Estimates for ideal, clean interfaces

compound	method	remark	separation work [J/m2]
Ga(010) on YB-ended YB2(11−21) (aluminium diboride structure)	ML-estimated r2SCAN+rVV10	this method has passed no lab check, and failed one on pairs that react	1.99
Al3Sc(111) on V-ended V3Si(001) (A15 structure)	ML-estimated r2SCAN+rVV10	this method has passed no lab check, and failed one on pairs that react	3.26